These calculated values have been blurred a little, so none is exact.

Q: What is the approximate HSE06 hybrid DFT (0/+) charge transition level above the VBM for a nearest-neighbor Si<sub>As</sub>–V<sub>B</sub> pair in cubic boron arsenide (F-43m) (remark: at or just beyond a band edge in HSE06)? A: 0.20 eV.
For Hf on Si's site next to Mg on Si's site in β-Si3N4 (P63/m), the (2-/-) charge transition level above the VBM at the approximate PBE0 level of theory is about 1.58 eV.
The approximate r2SCAN meta-GGA number for the (3-/-) charge transition level above the VBM of F on O's site next to Mg on Si's site in alpha-quartz SiO2 (P3221) (remark: F_O–Mg_Si(-3) may not be converged; at or just beyond a band edge in HSE06) is about 6.96 eV.
Approximate r2SCAN meta-GGA predicts the (0/+) charge transition level above the VBM for a nearest-neighbor Hf<sub>Al</sub>–V<sub>O</sub> pair in rhombohedral perovskite lanthanum aluminate to be 4.22 eV.
For the (2+/4+) charge transition level above the VBM of N on O's site next to interstitial H in HfO2 (Pca21), approximate HSE06 hybrid DFT yields 1.42 eV.
The entry for In on Si's site next to Zn on Si's site in diamond cubic Si (Fd-3m) records the approximate r2SCAN meta-GGA (-/0) charge transition level above the VBM as about 0.8 eV.
For a nearest-neighbor C<sub>Al</sub>–Mg<sub>Al</sub> pair in alpha-alumina, the (2-/-) charge transition level above the VBM at the approximate HSE06 hybrid DFT level of theory is 5.51 eV.
[approximate HSE06 hybrid DFT] The (0/+) charge transition level above the VBM for F<sub>C</sub> in 4H-silicon carbide (P6<sub>3</sub>mc) is 2.8 eV.
The approximate HSE06 hybrid DFT data give the (5+/6+) charge transition level above the VBM for a nearest-neighbor F<sub>O</sub>–N<sub>O</sub> pair in rutile tin dioxide (remark: F_O–N_O(+6) can rearrange into a lower defect; F_O–N_O(+6) may not be converged; F_O–N_O(+5) may not be converged; the host may rearrange around F_O–N_O(+5); the host may rearrange around F_O–N_O(+6)) as 0.9 eV.
The (+/3+) charge transition level above the VBM for a nearest-neighbor W<sub>In</sub>–O<sub>i</sub> pair in InGaZnO<sub>4</sub> (IGZO) (P2/m, ordered alloy phase), according to approximate HSE06 hybrid DFT, is about 1.07 eV.
Within the approximate HSE06 hybrid DFT approximation, the (-/0) charge transition level above the VBM for Y<sub>Ge</sub> in hexagonal germanium dioxide (remark: Y_Ge can rearrange into a lower defect) takes the value about 1.2 eV.
